Machine-learning estimates, not calculations

orthorhombic hafnium oxide (Pca2$_1$), complex formed by a lanthanum dopant on a hafnium site and interstitial iron
functional: ML-estimated HSE06
E$_b$ for La$_{Hf}^{-1}$ + Fe$_{i}^{+3}$ → (La$_{Hf}$–Fe$_{i}$)$^{+2}$ (> 0 is attractive): 0.81 eV

β-Ga2O3 (C2/m), P on O's site next to interstitial F
functional: ML-HSE06
E$_b$ for P$_{O}^{+5}$ + F$_{i}^{-1}$ → (P$_{O}$–F$_{i}$)$^{+4}$ (> 0 is attractive): 2.77 eV

2H-aluminum nitride, complex formed by a rhenium dopant on an aluminum site and a missing aluminum atom
functional: surrogate HSE06
E$_b$ for neutral defects (> 0 is attractive): 3.93 eV

θ-alumina (C2/m), complex formed by a chlorine dopant on an oxygen site and interstitial vanadium
functional: ML-predicted HSE06
E$_b$ for Cl$_{O}^{+1}$ + vanadium$_{i}^{-1}$ → (Cl$_{O}$–vanadium$_{i}$)$^{0}$ (> 0 is attractive): 1.29 eV

4H-SiC (P63mc), Bi on Si's site next to P on Si's site
functional: ML-estimated HSE06
E$_b$ for Fermi level at the valence band maximum (> 0 is attractive): -0.39 eV

diamond cubic silicon, complex formed by interstitial beryllium and interstitial vanadium
functional: surrogate HSE06
E$_b$ for Be$_{i}^{0}$ + vanadium$_{i}^{0}$ → (Be$_{i}$–vanadium$_{i}$)$^{0}$ (> 0 is attractive): 1.11 eV

quartz (silica) (P3$_2$21), complex formed by a hafnium dopant on a silicon site and a sulfur dopant on an oxygen site
functional: ML-HSE06
E$_b$ for neutral defects (> 0 is attractive): 0.08 eV